- La2MnCoB2Pt2 (Cmmm): ML-r2SCAN meta-GGA speed of sound (transverse waves) 2.21 km/s
- Ag2ZnGa2 (R-3m): ML-r2SCAN meta-GGA absorptive part of the interband relative permittivity at 1 eV 54.4
- Zr2Mn10Te2C3S3 (R3m): ML-r2SCAN meta-GGA bare Drude plasma energy 1.54 eV
- Al2Cr6Co6B9 (Amm2): ML-r2SCAN meta-GGA solar absorptivity of the opaque material 43.4 %
- La2Ni4SnGe3 (P-4m2): ML-r2SCAN meta-GGA estimated band-gap energy (incl. SOC) 0.00 eV
- La3CuGeSe7 (P6_3), 300 K: ML-r2SCAN+rVV10 κ_ph ∥ c 2.06 W/mK
- Cu3AlO3 (R-3c): ML-DD-r2SCANH with spin-orbit coupling bandgap difference (lowest direct − fundamental, DD-r2SCANH) 0.081 eV
- Cr2TeAsSe5S5 (Cm): ML-r2SCAN+U+rVV10 13 component of the elastic stiffness tensor in Voigt notation 17 GPa
- Cmc2_1 Rb2S3(010)/F-43m HoNiSb(110) junction: ML-r2SCAN+rVV10 with HSE06 band edges (remark: 4f levels left out) conduction band lineup (Rb2S3 measured from HoNiSb) 0.19 eV
- CoPd2Si3 (P4/mmm): ML-r2SCAN meta-GGA dip reflectance 43.0 %
- DyHo3S6 (P2_1/m): ML-r2SCAN meta-GGA frequency of the highest longitudinal optical (LO) mode at the Γ point 351 1/cm
- GaCd2O5 (Pbam): ML-r2SCAN+U and HSE06 electronic zero-frequency reflectivity R(0) 0.124
- Rb4Ce3YS8 (R-3m): ML-r2SCAN+rVV10 vibrational free energy F_vib at T = 1000 K -428 meV per atom
- RaIn4Te7 (Pc): ML-r2SCAN meta-GGA Debye characteristic temperature from the first moment of the phonon spectrum 183 K
- La4Ni2Ag3 (P2/m): ML-r2SCAN meta-GGA visible light transmittance of a 10 nm film 30.4 %
- Ag3Fe (Pnma): ML-r2SCAN meta-GGA 44 component of the elastic stiffness tensor in Voigt notation 32.6 GPa
- Sc3CrO6(BO3) (P63), at 300 K: ML-r2SCAN meta-GGA four-phonon share of heat-carrying phonon scattering in per cent 12.3
- La2Zn3GeTe7 (P2_1), 300 K: ML-r2SCAN+rVV10 heat capacity at constant volume (C_v) 1.32 MJ/(m³ K)
- Y2NbGe (I4/mmm): ML-r2SCAN meta-GGA 33 component of the elastic stiffness tensor in Voigt notation 133 GPa
- Pmmn Cu3Ge(001)/P6_3/mmc BN(0001): ML-r2SCAN+rVV10 d_min (film–substrate) 3.27 Å
- CaPdIn2 (Cmcm), neutral vacant Pd site, Pd-rich limit: ML-r2SCAN meta-GGA total moment difference (final − initial) 0.00 μ_B
- Pb4Sb2F (I4/mmm): ML-r2SCAN+rVV10 absorptive part of the interband relative permittivity at 1.5 eV 26.2
- Pt2GaSe5F (Pmm2): ML-r2SCAN+rVV10 shifted to the HSE06 gap estimated absorption onset energy minus bandgap 0.549 eV
- Ta13Mo3 (Amm2): ML-r2SCAN meta-GGA 13 component of the elastic stiffness tensor in Voigt notation 172 GPa